# Surrogate-model predictions for real and hypothetical materials

As1 Ba2 Rb2 Sb1 (No. 99) by ML-r2SCAN+rVV10 => m* of holes parallel to the (001) plane 1.3 m0
Ag2SnH6 (P42/mnm) by ML-DFT (r2SCAN) => m* of holes parallel to the (001) plane 0.8 m0
Sr3InCrO6 (R-3c) by ML-r2SCAN+U => m* of holes parallel to the (001) plane 16 m0
Cl1 H3 Sn2 (No. 164) by ML-DFT (r2SCAN) => m* of holes parallel to the (001) plane 0.3 m0
Al1 Bi1 O6 Pb1 Ti1 (No. 84) by ML-DFT (r2SCAN) => m* of holes parallel to the (001) plane 1.2 m0
GaBe2AlF8 (R-3) by ML-r2SCAN+U => m* of holes parallel to the (001) plane 6 m0
As2 Cs3 Cu3 (No. 166) by ML-r2SCAN+rVV10 => m* of holes parallel to the (001) plane 1.1 m0
Br4 I2 Li1 Na2 Rh1 (No. 164) by ML-r2SCAN+rVV10 => m* of holes parallel to the (001) plane 2.5 m0
Mg1 O24 Ti4 V6 (No. 148) by ML-DFT (r2SCAN) => m* of holes parallel to the (001) plane 6 m0
Ac2H2SeTe (P-3m1) by ML-DFT (r2SCAN) => m* of holes parallel to the (001) plane 0.8 m0
Gd2 O2 S1 (No. 164) by ML-DFT (r2SCAN) => m* of holes parallel to the (001) plane 0.9 m0
Rh1 S3 Zr1 (No. 148) by ML-DFT (r2SCAN) => m* of holes parallel to the (001) plane 1.6 m0
Tl2ScInS4 (P-3m1) by ML-r2SCAN+rVV10 => m* of holes parallel to the (001) plane 0.7 m0
Cl1 La1 S1 (No. 160) by ML-r2SCAN+rVV10 => m* of holes parallel to the (001) plane 2.3 m0
Ba3In2UO9 (P-3m1) by ML-DFT (r2SCAN) => m* of holes parallel to the (001) plane 1.5 m0
C4 Ni3 O12 Ra1 (No. 155) by ML-r2SCAN+U => m* of holes parallel to the (001) plane 2.4 m0
Ba1 Li1 Np1 Pb3 S6 (No. 187) by ML-DFT (r2SCAN) => m* of holes parallel to the (001) plane 6 m0
Sm6CrO12 (R-3) by ML-DFT (r2SCAN) => m* of holes parallel to the (001) plane 5 m0
K3Tl3PbBr8 (R-3m) by ML-r2SCAN+rVV10 => m* of holes parallel to the (001) plane 2.0 m0
Cs3ZnMn2F9 (R3m) by ML-r2SCAN+U+rVV10 => m* of holes parallel to the (001) plane 25 m0
Ca1 Cl1 Se1 Tl1 (No. 160) by ML-r2SCAN+rVV10 => m* of holes parallel to the (001) plane 1.0 m0
Cs2 Cu1 O2 (No. 139) by ML-r2SCAN+U+rVV10 => m* of holes parallel to the (001) plane 7 m0
Cs2CaO2 (I4/mmm) by ML-r2SCAN+U+rVV10 => m* of holes parallel to the (001) plane 2.8 m0
Hf2 Mn1 O6 (No. 136) by ML-r2SCAN+U => m* of holes parallel to the (001) plane 1.7 m0